Estimates from a network trained on simulations for real and hypothetical materials

Compound  Symmetry  System  Theory  Solution enthalpy referenced to the pure solute element [eV]
Ag  R-3m  dilute Ge solute  ML-r²SCAN+rVV10  0.45
Mo  Pm-3n  Ag at infinite dilution  ML-r²SCAN  1.60
face-centered cubic Rh  -  Y at infinite dilution  ML-r²SCAN  -1.12